At the ML-r²SCAN shifted to the HSE06 gap+SOC level, Bi6ZnO7(AsO4)2 in C2 shows an ideal solar conversion efficiency of a 0.5 micron thick PV cell without phonon-assisted absorption of 0.5 %. According to ML-r²SCAN shifted to the HSE06 gap, Eu4Hf3GeP8O32 in C2/m has a zero-frequency electronic birefringence Δn(0) of 0.031.